Surrogate-model predictions

* film of LaPb3(110) on Ba3SnO(110): estimated r²SCAN+rVV10 W_sep 1.02 J m⁻²
* film of ZrPtGe(100) on titanium disilicide (010) (Fddd): estimated r²SCAN+rVV10 W_sep 3.27 J m⁻²
* film of LaZn(110) on silicon(110): estimated r²SCAN+rVV10 (remark: this method failed a lab check: work of separation) W_sep 2.81 J m⁻²
* film of HgIn(11-20) on Ru7B3(10-10): estimated r²SCAN+rVV10 W_sep 2.55 J m⁻²
* film of CaIn2P2(0001) on lithium selenide (111): estimated r²SCAN+rVV10 W_sep 0.61 J m⁻²
* film of CoGa(111) on LaPb3(100): estimated r²SCAN+rVV10 W_sep 2.66 J m⁻²
* film of BaPd(010) on beryllium(10-11): estimated r²SCAN+rVV10 W_sep 1.24 J m⁻²
* film of zinc orthostannate (100) [spinel (110)] on chromium disilicide (10-10): estimated r²SCAN+rVV10 W_sep 2.58 J m⁻²
* film of YRh2(110) on Ba2ZnBi2(011): estimated r²SCAN+rVV10 (remark: this method failed a lab check: work of separation) W_sep 1.99 J m⁻²
* Pnnm Zr2Se(100) on P63/mmc Mg3BN3(10-10): estimated r²SCAN+rVV10 (remark: this method failed a lab check: work of separation) W_sep 1.85 J m⁻²
* film of TiAlN2(001) [rock salt (100)] on Mo3Ge(111): estimated r²SCAN+rVV10 W_sep 3.29 J m⁻²
* AgMg(110) coating on barium tungstate (101): estimated r²SCAN+rVV10 (remark: this method failed a lab check: a work of adhesion's change between two substrates) W_sep 0.47 J m⁻²